Mn₃Pd₇ [C2/m]; ML-r²SCAN; estimated electronic band gap 0.0 eV